Machine-learning estimates, not calculations

estimated hybrid DFT (HSE06) run on zinc-blende GaAs in F-43m, S on As's site next to interstitial Li finished: E_bind for (S_{As}–Liᵢ)× formed from S_{As}• + Liᵢ• + 2 e⁻ (> 0 is attractive) = -0.03 eV
ML-hybrid DFT (HSE06) run on alpha-GaN, defect pair of substitutional titanium on the gallium site and substitutional sulfur on the nitrogen site (Ti_{Ga}–S_{N}) finished: E_bind for neutral pair from neutral constituents (> 0 is attractive) = 0.29 eV